Properties predicted by machine learning for known or invented materials (not simulated directly)

formula; theory; remark; hole barrier from the first layer into the second [eV]
BaSnO3/Ba0.5Sr0.5GeO3 on NdGaO3(001); an ML model of a dielectric-dependent hybrid with spin–orbit coupling; this method failed a lab check; -0.84
junction between β-Al0.75Ga1.25O3 and β-Al1.25Ga0.75O3 on β-Al0.25Ga1.75O3(010); an ML model of a dielectric-dependent hybrid with spin–orbit coupling; this method failed a lab check; 0.09